Read every value below as a machine-learned estimate of what the stated method would give, not as a calculation or measurement. Some random noise has been added.

[surrogate HSE06 hybrid DFT] The binding energy of the added interstitial for a vacancy decorated with two S on adjacent substitutional sites in Si (elemental silicon) with interstitial sodium attached (remark: all defects neutral) is about 2.7 eV.
With exchange and correlation described by surrogate r2SCAN meta-GGA, the bulk-to-interface segregation energy for an interstitial ruthenium atom placed at the NbGe2-on-Si (111) interface (remark: an idealized interface) is -2.53 eV.
Method: surrogate r2SCAN meta-GGA; property: segregation energy (final minus initial energy as the dopant leaves the semiconductor interior for the best interface site); structure: an interface between a-In0.8Nb0.2O1.7 and Si (100) containing substitutional germanium (remark: an idealized interface; a learned potential made the glass); value: about 0.02 eV.
Turning to the Pt-Sc pair (Pt_{i}–Sc_{Si}) in zinc blende Si0.5Ge0.5 (ordered alloy structure), the surrogate HSE06 hybrid DFT binding energy (positive if they attract) (between neutral defects) amounts to 2.5 eV.
The entry for Sb (0001)/LaPO4 (010) with 3.1e14 sulfur atoms per square centimetre between film and substrate (remark: not checked against measurements) records the surrogate r2SCAN meta-GGA relaxed separation work (lower of the values for leaving the impurity on the film or on the substrate) as 0.0 J/m2.
We report the surrogate r2SCAN meta-GGA impurity-modified work of separation for Au (111) on VSi2 (0001) with sulfur at 0.43 monolayer coverage where the two meet (remark: not checked against measurements) as 0.4 J/m2.
Question: For the Alᵢ–Sᵢ pair in zinc-blende Si₀.₅Ge₀.₅ (F4̄3m, alloy in an ordered configuration), what is the binding energy E_b (energy released on pairing) for neutral defects in surrogate HSE06 hybrid DFT? Answer: 1.6 eV.
The surrogate r2SCAN meta-GGA prediction for the relaxed work of separation (cost per unit area of detaching the film, with the impurity on the more favourable face) of the Co (0001)-on-MoSi2 (001) interface carrying nitrogen at a dose of 1.3e15 cm^-2 (remark: not checked against measurements) is 2.2 J/m2.
The surrogate r2SCAN meta-GGA result for the energy of segregation (dopant at the optimal interface site minus dopant in the semiconductor) of NbPtSi on Si (100) with zinc on a host lattice site at the interface (remark: an idealized interface) is about -1.86 eV.
Here the relaxed separation energy per unit area for Al3Sc (111) on HfC (001) with 4.7 atoms/nm² of zirconium trapped beneath the film (remark: not checked against measurements) is given by surrogate r2SCAN meta-GGA as about 2.7 J/m2.
For a system consisting of tantalum in an interstitial position next to aluminum on the gallium site (Ta_i–Al_Ga) in alpha-GaN, the surrogate HSE06 hybrid DFT pair binding energy for neutral defects (> 0 is attractive) is about 1.1 eV.
